These calculated values have been blurred a little, so none is exact

monoclinic HfO2 (P21/c), tantalum at a hafnium site paired with a N_i interstitial | approximate HSE06 (remark: Ta_Hf–N_i can rearrange into a lower defect; N_i can rearrange into a lower defect) | binding energy (positive if they attract) (Ta_Hf(+1) + N_i(+1) → Ta_Hf–N_i(+2)) 0.15 eV